Estimates, from a fitted model

Columns: ML-estimated lattice constant c [angstroms]; ML-estimated thermal conductivity k [W/m·K]
Y$_{2}$Sn$_{2}$Bi (I4/mmm, No. 139) 10.4 12.2
Yb$_{5}$Ge$_{3}$SO$_{12}$ (P6$_{3}$/m, No. 176) 6.6 2.91
Li13Si5 (P-3m1) 9.1 19.0
Rb$_{10}$Ga$_{9}$H$_{25}$ (P6$_{3}$/mcm, No. 193) 8.0 1.88
AlAgI$_{4}$ (I$\bar{4}$, No. 82) 10.0 0.414
La0.72Ho0.28 (R-3m) 24.2 9.3
SmFe7.27P4.73 (I4/mmm) 5.1 4.23
rhombohedral RbLi6TaO6 (rubidium lithium tantalum oxide) (R-3m, No. 166) 14.0 1.94
Rb$_{1.54}$Cu$_{0.2}$Ti$_{7.8}$O$_{16}$ (I4/m, No. 87) 7.4 2.21
Tl$_{3}$LaO$_{3}$ (P6$_{3}$/m, No. 176) 10.7 1.02
Ce2.82Sb0.18NiGaS7 (P63) 6.0 1.19
Cu$_{3}$SnInS$_{2}$ (R$\bar{3}$m, No. 166) 20.3 12.9
Fe$_{4}$HoGa$_{3}$O$_{12}$ (R32, No. 155) 11.1 4.70
TmHfSi (P4/nmm, No. 129) 7.7 11.8
PrCrGa$_{2.85}$Si$_{0.15}$ (P6$_{3}$/mmc, No. 194) 7.3 4.80
RbPrF4 (P-6) 5.9 2.08
AlCW$_{2}$ (P6$_{3}$/mmc, No. 194) 13.8 27.3
Ni3(HgSe)2 (R-3m) 13.6 10.7
Si$_{2}$RuRh$_{2}$ (I4/mmm, No. 139) 7.1 23.0
Cd3As0.7P1.3 (P42/nmc) 12.1 1.95
Ta2MnC2 (P4/mbm) 5.7 21.6
Rb$_{2}$TiF$_{6}$ (rubidium hexafluorotitanate) (P$\bar{3}$m1, No. 164) 5.2 1.70
SiAsNi$_{3}$ (R$\bar{3}$, No. 148) 7.2 12.5
LaTbV$_{2}$O$_{8}$ (I4$_{1}$/amd, No. 141) 6.5 6.3